# Learned estimates of DFT results for possibly hypothetical materials (not first-principles results)

We ran ML-r2SCAN+rVV10 with HSE06 band edges on the K₂SnCl₆ (110) (Fm3̄m)/CuInSe₂ (101) (I4̄2d) interface and found that its VBO (K₂SnCl₆ relative to CuInSe₂) is -2.93 eV.

When the Y₂Ge₂O₇ (100) (P4₃2₁2)/BaSnO₃ (100) (Pm3̄m) interface, lattice match 3 is calculated with ML-r2SCAN+rVV10 with HSE06 band edges, the VBO (Y₂Ge₂O₇ relative to BaSnO₃) is -1.07 eV.

We ran ML-r2SCAN+rVV10 with HSE06 band edges on Pa-3 ZnSe2(100) on Pnma SrZrO3(010), fit 2 and found that its VBO (ZnSe₂ relative to SrZrO₃) is 1.95 eV.

We ran ML-r2SCAN+rVV10 with HSE06 band edges on the Xe (110) (Fm3̄m)/Sb₂S₃ (100) (Pnma) interface and found that its VBO (Xe relative to Sb₂S₃) is -2.38 eV.